A machine-learned model estimated all of the following values to approximate the stated functional; they are not calculations or measurements. Some random noise has been added.

As for the vacancy-centred Si3V cluster in Ge (Fd-3m) with the Al interstitial attached (remark: all defects neutral), the interstitial trapping energy with ML-HSE06 comes out at about 5.8 eV.
The ML-HSE06 functional places the pair stabilization energy (energy saved by combining two neutral defects into a neutral complex) for the 1NN complex of an interstitial Zr atom with a single F atom replacing Ge in SiGe at 2.73 eV.
Question: For a defect pair in germanium with an extra Nb atom between lattice sites next to a single Al atom replacing Ge, what is the neutral-state binding energy in ML-HSE06? Answer: 1.79 eV.
The short answer is that the ML-HSE06 neutral complex binding energy for SiGe, ordered as zinc blende (the real alloy is random) with the Be-on-Si substitution sitting right next to an extra Mn atom between lattice sites is about 2.01 eV.
Density functional theory with ML-HSE06 puts the pair binding energy for a complex of Ta at an interstitial site and the Li-on-Si substitution at nearest-neighbour separation in Si (remark: all defects neutral) at about 2.7 eV.
In this work, the total binding energy (fully separated minus clustered, neutral charge states throughout) for a dopant-vacancy complex of composition ZnMgV in germanium at the ML-HSE06 level is 3.0 eV.
For the nearest-neighbour configuration of the W_Si substitutional defect and the H_i defect in silicon, ML-HSE06 gives the neutral complex binding energy as 2.11 eV.
The ML-HSE06 number for the neutral complex binding energy of Ca occupying one Si site as a nearest neighbour of Ag at a site normally held by Si in SiGe, ordered as zinc blende (the real alloy is random) is about 0.91 eV.
ML-HSE06 predicts the incremental binding energy (separate cluster and interstitial minus the combined complex, all neutral) for the Au_i defect held at a single P3V defect in silicon to be about 4.5 eV.
Applied to the F interstitial and substitutional Y on the Ge site side by side in SiGe (F-43m), ML-HSE06 gives the pair binding energy (neutral charge states, negative if unbound) as 2.2 eV.
